AgInMn<sub>2</sub>Te<sub>4</sub> [I-42m, no. 121] by ML-r2SCAN -> in-plane (ab) electron effective mass 0.56 m0
Cs<sub>2</sub>KNbO<sub>4</sub> [I-4, no. 82] by ML-r2SCAN -> in-plane (ab) electron effective mass 0.56 m0
Be<sub>2</sub>Cl<sub>9</sub>K<sub>3</sub>Mg [P-3m1, no. 164] by ML-r2SCAN+U+rVV10 -> in-plane (ab) electron effective mass 0.43 m0
ErRbTe<sub>2</sub> [R-3m, no. 166] by ML-r2SCAN+rVV10 -> in-plane (ab) electron effective mass 0.41 m0
NiO<sub>6</sub>PdRh<sub>2</sub> [R3, no. 146] by ML-r2SCAN+U -> in-plane (ab) electron effective mass 2.59 m0
Ge<sub>3</sub>O<sub>4</sub>Ra [P-62c, no. 190] by ML-r2SCAN -> in-plane (ab) electron effective mass 1.17 m0
Li4HfTe4 [I-42m] by ML-r2SCAN+rVV10 -> in-plane (ab) electron effective mass 1.16 m0
InK<sub>2</sub>Te<sub>4</sub>Tl [I-4, no. 82] by ML-r2SCAN+rVV10 -> in-plane (ab) electron effective mass 0.47 m0
Ba3Ni2O4F2 [I4/mmm] by ML-r2SCAN -> in-plane (ab) electron effective mass 0.75 m0
Cs2ThI5Cl [I4mm] by ML-r2SCAN+rVV10 -> in-plane (ab) electron effective mass 3.3 m0
In<sub>2</sub>O<sub>6</sub>W [P4<sub>2</sub>/mnm, no. 136] by ML-r2SCAN -> in-plane (ab) electron effective mass 0.88 m0
FeO<sub>12</sub>Re<sub>3</sub> [P6<sub>3</sub>/m, no. 176] by ML-r2SCAN+U+rVV10 -> in-plane (ab) electron effective mass 17.4 m0